interface of Sr0.5Ba0.5TiO3 with NaNbO3 on SrTiO3(001) by an ML model of a dielectric-dependent hybrid + spin-orbit coupling (remark: this method failed a lab check) -> valence band discontinuity ΔEv (positive if higher in the first layer) 0.44 eV
interface of CaTi0.25Sn0.75O3 with BaSn0.25Hf0.75O3 on LaIn0.5Lu0.5O3(001) by an ML model of a dielectric-dependent hybrid + spin-orbit coupling (remark: this method failed a lab check) -> valence band discontinuity ΔEv (positive if higher in the first layer) 0.08 eV
RbYCdSe3 (space group P312), at 300 K by ML-r2SCAN+rVV10 -> lattice thermal conductivity κ_pure of isotopically pure material 1.31 W/(m·K)
cadmium manganese telluride (Cd2MnTe3) (space group Cc), (010) slab, from the bulk band edges by ML-r2SCAN+rVV10 -> valence band maximum below the vacuum level 5.64 eV
amorphous As15In8Te69Se8 by ML-r2SCAN with HSE06's shift (remark: a learned potential made the glass; this method failed a lab check) -> predicted band gap energy by the Tauc method 0.66 eV
Bi2OS2(001)/AlP(111)B interface, fit 2 by ML-r2SCAN+rVV10 with HSE06 band edges -> valence band discontinuity ΔEv (positive if higher in the film) -0.38 eV
(0001) CoInTeO6 surface (space group P312), from the bulk band edges by ML-r2SCAN+U -> valence band maximum below the vacuum level 7.42 eV
amorphous Si53Sc47 oxide by ML-r2SCAN (remark: a learned potential made the glass) -> energy of formation (E_form) -3.24 eV per atom
P-4m2 AlInAs2(100) [zincblende (110)] on R-3m BaGeF6(01-12) by ML-r2SCAN+rVV10 with HSE06 band edges -> valence band discontinuity ΔEv (positive if higher in the film) 6.04 eV
amorphous Si19As10Ge19S37Te15 by ML-r2SCAN+D3 (remark: a learned potential made the glass) -> predicted band gap Eg excluding band-tail states 1.66 eV
BaSiO3(001)/tetragonal BaTiO3(210) interface by ML-r2SCAN+rVV10 with HSE06 band edges -> valence band discontinuity ΔEv (positive if higher in the film) -1.27 eV
In(101)/Ti-ended PbTiO3(100) stack by ML-r2SCAN+rVV10 with HSE06 band edges -> electron Schottky barrier 0.61 eV